A fitted model's guesses for known or invented materials (not first-principles results):

Q: What does ML-r2SCAN meta-GGA give for a neutral O vacancy in Ca3Sc2O6 (space group Pma2) (O-rich)?
A: The total moment difference (final − initial) is 0.00 μ_B.

Q: What does ML-r2SCAN meta-GGA give for a neutral Sr monovacancy in SrZn6 (space group R32) (Sr-rich limit)?
A: The total moment difference (final − initial) is 0.00 μ_B.

Task: estimate the ML-r2SCAN meta-GGA result for a neutral Al vacancy in CrAl4 (space group Cm) (Al-rich).
Answer: total moment difference (final − initial) 0.12 μ_B

Task: estimate the ML-r2SCAN meta-GGA result for a neutral As monovacancy in ordered AlAs0.875P0.125 (space group F-43m) (As-rich limit).
Answer: total moment difference (final − initial) 1.02 μ_B

Q: What does ML-r2SCAN+rVV10 give for a neutral P monovacancy in ordered GaSb0.5P0.5 (space group I-42d) (P-rich limit)?
A: The total moment difference (final − initial) is 0.92 μ_B.

Task: estimate the ML-r2SCAN meta-GGA result for a neutral La monovacancy in LaNi2P4 (space group I4/mmm) (La-rich limit).
Answer: total moment difference (final − initial) 0.01 μ_B

Task: estimate the ML-r2SCAN meta-GGA result for a neutral Rh monovacancy in Rh3Al (space group Pm-3m) (Rh-rich limit).
Answer: total moment difference (final − initial) 0.00 μ_B

Task: estimate the ML-r2SCAN+rVV10 result for a neutral Cl monovacancy in PbFCl-type GdOCl (Cl-rich limit).
Answer: total moment difference (final − initial) 0.99 μ_B